| Compound | Space group | System | Theory | Remark | Result |
|---|---|---|---|---|---|
| monoclinic Sr₃MoO₆ | P2₁/c | - | ML-HSE06 | - | ion-clamped dielectric constant 4.0 |
| PaPbCl6 | R-3 | - | ML-HSE06 | - | estimated band gap Eg 3.1 eV |
| Hg0.25Zn0.75Se0.9375Te0.0625/ZnS0.25Te0.75 on MgSe(001) | - | - | ML-HSE06 + SOC | this method failed a lab check | VBM of Hg₀.₂₅Zn₀.₇₅Se₀.₉₃₇₅Te₀.₀₆₂₅ relative to ZnS₀.₂₅Te₀.₇₅ -0.4 eV |
| OsAsS | P21/c | (010) surface | ML-r2SCAN+rVV10 | - | VBM depth below vacuum 5.2 eV |
| monoclinic Ho₂Sn₃S₆ | C2/m | neutral S monovacancy (V_S), S-rich | ML-HSE06+D3 | - | ΔEf 3.1 eV |
| monoclinic Sr₃MnIr₃O₁₄ | Cm | - | ML-r2SCAN | - | enthalpy of formation -1.7 eV atom⁻¹ |
| monoclinic Ta₄NiB₄ | C2/m | - | ML-PBEsol | - | resistivity ρ at 300 K 20 μΩ-cm |
| Fm3̄m ThGe(100) on a R3̄m CdCl₂(0001) substrate | - | - | ML-r2SCAN+rVV10 with HSE06 band edges | this method failed a lab check | Schottky barrier to the conduction band 0.2 eV |